All results below come from a machine-learned surrogate that estimates what the named method would give; none is a calculation or measurement. Some random noise has been added.

Property: binding energy (drop in energy from two distant neutral defects to one neutral pair); system: one Ni atom in an interstitial position immediately neighbouring the As monovacancy in GaAs (F-43m); surrogate HSE06 value: 2.4 eV.
In surrogate r2SCAN+rVV10, the relaxed interfacial work of separation associated with an interface holding B at a coverage of 1.56 ML between Ga(010) and TiSi(001) (FeB structure) (remark: this method has passed no lab check, and failed one on pairs that react) is 1.6 J/m2.
The dopant segregation energy (best interface site relative to the semiconductor interior, negative if the interface is preferred) for a substitutional Mg atom at the interface of ErSb on Si(110) (remark: an idealized interface), according to surrogate r2SCAN, is about -2.14 eV.
System: a complex of P at a site normally held by O and an extra Zr atom between lattice sites at nearest-neighbour separation in HfO2 (P21/c) (remark: all defects neutral); functional: surrogate HSE06; pairwise binding energy: 4.24 eV.
Here the association energy (energy released on pairing, with all species neutral) for H occupying one Si site paired with the Li_i defect at nearest-neighbour distance in silicon is given by surrogate HSE06 as about 1.8 eV.
The entry for Au at an interstitial site at the interface between ScRu (relaxed from COD 1523180) and Si(111) (remark: an idealized interface) records the surrogate r2SCAN segregation energy (final minus initial energy as the dopant leaves the semiconductor interior for the best interface site) as -2.81 eV.
In the surrogate r2SCAN+rVV10 description of the interface between Au(111) and wurtzite-type BeO(11-20) containing 0.27 ML of S (remark: this method failed a lab check: a work of adhesion's change between two substrates), the relaxed separation work (lower of the values for leaving the impurity on the film or on the substrate) is 0.5 J/m².
Surrogate r2SCAN puts the bulk-to-interface segregation energy for interstitial Au at the plane of contact between Cu and Si(110) (remark: an idealized interface) at -1.68 eV.
For reference, the surrogate r2SCAN segregation energy (final minus initial energy as the dopant leaves the semiconductor interior for the best interface site) for Bi at a site normally held by Si where Cr3Si meets Si(110) (remark: an idealized interface) is -1.6 eV.
The predicted segregation energy per dopant atom for Zn on a host lattice site located at the Si(110)/Zr5Ge3 boundary (remark: an idealized interface), using surrogate r2SCAN, is about -2.2 eV.
System: a defect pair in litharge-type SnO with Ti at an interstitial site next to the As_Sn substitutional defect; functional: surrogate HSE06; binding energy (separated minus paired, all defects neutral): about 0.09 eV.
The table lists the surrogate r2SCAN interface segregation energy (referenced to the dopant inside the semiconductor, negative if the best interface site attracts it) for the Pt5Ga3 (relaxed from COD 1523253)/Si(001) heterointerface hosting N substituting for Si (remark: an idealized interface) as about -2.6 eV.
For the Yb3Ge5 (AlB2 type with ordered vacancies)/Ge(111) heterointerface hosting W at an interstitial site (remark: an idealized interface), the segregation energy per atom (most stable interface position minus a position inside the semiconductor) at the surrogate r2SCAN level of theory is about -1.32 eV.
The surrogate r2SCAN+rVV10 result for the relaxed separation work (lower of the values for leaving the impurity on the film or on the substrate) of the Cu(111)/N-ended tungsten carbide-type TaN(10-12) stack with F impurities at 9.7e14 cm⁻² between the layers (remark: this method has passed no lab check, and failed one on pairs that react) is 0.5 J/m².
In the surrogate HSE06 description of one Sb atom in place of a host Zn atom in the first coordination shell of the Au_i defect in ZnSe (remark: all defects neutral), the pairwise binding energy is 2.0 eV.
Result for a single Sb atom replacing Si at the interface of Sr (fcc) on Si(110) (remark: an idealized interface), surrogate r2SCAN level, bulk-to-interface segregation energy: -0.9 eV.
